The following values are all machine-learning estimates of the named functional's results, rather than calculations or measurements. Some random noise has been added.

Applied to Yb3Ge5 (AlB2 type with ordered vacancies) on Si(111) with the Mo_i defect at the interface (remark: an idealized interface), estimated DFT-r2SCAN gives the segregation energy (dopant energy at the best interface site minus that inside the semiconductor) as about -0.9 eV.
Next is the Si-on-Ge substitution in the interfacial region of CoSi2/Ge(001) (remark: an idealized interface), where estimated DFT-r2SCAN puts the segregation energy at -0.43 eV.
When Mg on a host lattice site at the Ge(001) face beneath a layer of a-TiO2 (remark: an idealized interface; a learned potential made the glass) is treated with estimated DFT-r2SCAN, the interface segregation energy is -2.52 eV.
For the best-site segregation energy (interface minus semiconductor interior) for Zn substituting for Si at the interface of SiGe(110) with an overlayer of PdCu3 (remark: an idealized interface), the estimated DFT-r2SCAN value is -1.2 eV.
Within estimated DFT-r2SCAN, the segregation energy (best interface site versus semiconductor bulk, negative values favour pile-up) for P at a site normally held by Ge where NiSi meets Ge(001) (remark: an idealized interface) comes to about -1.04 eV.
The entry for a single Na interstitial at the buried interface of TiIr (relaxed from COD 1523519)-covered Si(110) (remark: an idealized interface) records the estimated DFT-r2SCAN interface segregation energy (lowest-energy interface site minus semiconductor bulk site) as about -1.4 eV.
For F at an interstitial site at an interface site in the TiPt3 (relaxed from COD 1539263)/Ge(001) stack (remark: an idealized interface), the estimated DFT-r2SCAN segregation energy is -0.5 eV.
The estimated DFT-r2SCAN best-site segregation energy for Be at a site normally held by Si at the interface of SiGe(110) with an overlayer of TiSi (remark: an idealized interface) is -1.48 eV.
Within the estimated DFT-r2SCAN approximation, the interface segregation energy for the Na interstitial at the buried interface of Sc-covered Ge(110) (remark: an idealized interface) takes the value about -1.4 eV.
We report the estimated DFT-r2SCAN interfacial dopant segregation energy for the P_Si substitutional defect placed at the Sb (arsenic type)-on-SiGe(001) interface (remark: an idealized interface) as -0.5 eV.
The estimated DFT-r2SCAN functional places the dopant segregation energy (best interface site relative to the semiconductor interior, negative if the interface is preferred) for one H atom in an interstitial position at the junction of Nb3Ga and Si(111) (remark: an idealized interface) at about -1.17 eV.
In this work, the segregation energy (negative when the best interface site is more stable than a site inside the semiconductor) for B at a site normally held by Si in the interfacial region of Zr2Cu/Si(111) (remark: an idealized interface) at the estimated DFT-r2SCAN level is -1.5 eV.
